ML estimates (not simulated directly)

| compound | symmetry | case | functional | remark | result |
|---|---|---|---|---|---|
| AgIn3P2Se2 | P-4m2 | neutral Se vacancy, Se-rich | ML-r2SCAN | - | formation energy 2.23 eV |
| solid solution of hydrogen in aluminum at a temperature of 400 K | - | - | ML-r2SCAN | - | free energy of segregation to grain boundaries -0.23 eV |
| CaNi$_2$FeV$_3$O$_{12}$ | Imma | diffusion of interstitial Ca, ion charge: 2, path: the easiest | ML-r2SCAN+U on a learned potential's paths | - | migration barrier 0.35 eV |
| Pu$_5$Ca$_5$Na$_4$K$_6$Se$_{20}$ | P2/c | - | ML-r2SCAN+rVV10 | - | mean electron effective mass 11.9 electron masses |
| Al$_2$PdY$_3$ | P4/mmm | - | ML-r2SCAN | - | predicted band gap 0.00 eV |
| IrSn$_2$ on a H-terminated diamond(001) substrate | - | - | ML-r2SCAN with HSE06 band edges | this method failed a lab check | electron barrier 4.91 eV |
| HfMnSe$_4$ | P2/m | (22$\bar{1}$) surface plane | ML-r2SCAN | - | work function 5.66 eV |
| Sc2U3O12 | C2/c | - | ML-r2SCAN | - | hole mass 3.4 m_e |
| CuPd$_5$In$_3$ | I4mm | - | ML-r2SCAN | - | bulk modulus 143 GPa |
| Si$_{0.57}$P$_{0.27}$Zn$_{0.16}$O$_{1.975}$ glass | - | - | ML-r2SCAN+rVV10 | a learned potential made the glass | Young's modulus 56 GPa |
| Ga$_5$Tl$_3$O$_{12}$ | P2$_1$2$_1$2 | - | ML-r2SCAN+rVV10 | - | mean electron effective mass 0.212 electron masses |
| Zn$_{13}$Cs | Fm$\bar{3}$c | - | ML-r2SCAN | - | bulk modulus 73 GPa |
| PrMgAgSe$_3$ | Cm | Ag vacancy migration, ion charge: 1, path: the easiest | ML-HSE06 on a learned potential's paths | - | migration barrier 0.65 eV |
| boron yttrium silicon aluminum oxynitride glass (Y/(B+Y+Si+Al) = 0.3, Si/(B+Y+Si+Al) = 0.19, Al/(B+Y+Si+Al) = 0.17, N/(N+O) = 0.19) | - | - | ML-r2SCAN+rVV10 | a learned potential made the glass | density 3.49 g/cm³ |
| MoTaSr$_2$O$_6$ | P2$_1$/c | - | ML-r2SCAN+U | without LO-TO splitting | highest zone-center phonon frequency 818 cm⁻¹ |
| Os(0001) coating on NaTaO$_3$(120) | - | - | ML-r2SCAN+rVV10 with HSE06 band edges | - | electron barrier 0.67 eV |